Values estimated by a neural network for real and hypothetical materials:

Calculations on amorphous Ti76La12Nb12 oxide with ML-r2SCAN+rVV10 (remark: a learned potential made the glass) yield a tensile modulus of 112 GPa.
With ML-r2SCAN+rVV10 with HSE06 band edges, we obtain for a zinc antisite on the sulfur site in orthorhombic CaZnS<sub>2</sub> (Pmn2<sub>1</sub>, no. 31) (remark: further charges may be stable) a (+1/0) charge transition level above the VBM of 2.13 eV.
Calculations on a cubic lithium bromide (100)/BaP(10-10) [P-62m] heterostructure with ML-r2SCAN+rVV10 with HSE06 band edges yield a valence band offset ΔE<sub>v</sub> (positive if lower in BaP) of -3.66 eV.
With ML-r²SCAN, we obtain for HfPtAgSr (F-43m) a heat of formation of -0.45 eV per atom.